Predictions of a model fitted to DFT for possibly hypothetical materials

KLiS (potassium lithium sulfide) (P4/nmm), (0 0 1) slab | ML-r2SCAN+rVV10 | surface energy per unit area 0.28 J/m^2
MgZn12Cu2Ag3 (R3m) | ML-DFT-r2SCAN | E_form -0.03 eV atom⁻¹
C6H16Ag2Cl4B2 (P2_1/c) | ML-r2SCAN+rVV10 | hole effective mass 5.1 m_0
Cu4CdFeIn2Pd8 (P-4) | ML-DFT-r2SCAN | predicted E_gap 0.00 eV
Ca4ZrN4 (calcium zirconium nitride) (P-1), (0 1 0) slab | ML-DFT-r2SCAN | valence band maximum below the vacuum level 2.62 eV
amorphous Sn88In12 oxide | ML-DFT-r2SCAN (remark: a learned potential made the glass) | static dielectric constant 14.8
Pd2CuH2 (palladium copper hydride) (P-4m2) | ML-DFT-r2SCAN | plasma frequency 5.61 eV
Pb in the Rh matrix (T = 400 K) | ML-DFT-r2SCAN | Gibbs energy of GB segregation -0.91 eV